A fitted model's guesses (not first-principles results):

crystal  method  remark  energy of formation (E_form) [eV/atom]
non-crystalline Ge–Te–Se (15 at.% Ge, 54 at.% Te and 31 at.% Se)  ML-r2SCAN+D3  a learned potential made the glass  0.01
non-crystalline lanthanum silicon titanium oxynitride (La₀.₆₈Si₀.₂₇Ti₀.₀₅O₁.₄₂₃N₀.₁₅₈)  ML-r²SCAN  a learned potential made the glass  -3.26
non-crystalline Ge–As–Se (42 at.% Ge, 27 at.% As and 31 at.% Se)  ML-r2SCAN+D3  a learned potential made the glass  -0.02
non-crystalline tantalum silicon yttrium oxynitride (Ta₀.₅₁Si₀.₃₃Y₀.₁₆O₁.₆₉₂N₀.₃₂₂)  ML-r²SCAN  a learned potential made the glass  -2.73
non-crystalline Y₀.₅₃Al₀.₂₆Si₀.₂₁Ox  ML-r²SCAN  a learned potential made the glass  -3.45
non-crystalline Sc₀.₄₅Sr₀.₂₅Si₀.₂₃Ta₀.₀₇Ox  ML-r²SCAN  a learned potential made the glass  -3.38
non-crystalline Al₀.₄₆La₀.₃Si₀.₂₄Ox  ML-r²SCAN  a learned potential made the glass  -3.29
non-crystalline La₀.₅₆Si₀.₃Al₀.₁₄Ox  ML-r²SCAN  a learned potential made the glass  -3.44
non-crystalline Sb–Te–S (10 at.% Sb, 52 at.% Te and 38 at.% S)  ML-r2SCAN+D3  a learned potential made the glass  0.04
non-crystalline Ga–Ge–Te–Se (14 at.% Ga, 19 at.% Ge, 61 at.% Te and 6 at.% Se)  ML-r2SCAN+D3  a learned potential made the glass  -0.08
non-crystalline lanthanum aluminum oxynitride (La₀.₆₅Al₀.₃₅O₁.₂₄₅N₀.₁₇)  ML-r²SCAN  a learned potential made the glass  -3.11
non-crystalline Ge–Sb–Se–S (6 at.% Ge, 22 at.% Sb, 22 at.% Se and 50 at.% S)  ML-r2SCAN+D3  a learned potential made the glass  -0.14